CePu2Tl3Ag2S7 [#2]
functional: ML-r2SCAN+rVV10
formation energy: -1.28 eV/atom

lanthanum thulium bismuth oxide La17TmBi6O36 [#1]
functional: ML-r2SCANh
electronic permittivity: 4.03

hafnium (Hf) [#194], isolated P impurity
functional: ML-DFT-r2SCAN
heat of solution from its element: -0.81 eV

copper germanate (CuGeO3) [#59]
functional: ML-DFT-r2SCAN
remark: without LO-TO splitting
highest zone-center phonon frequency: 842 cm-1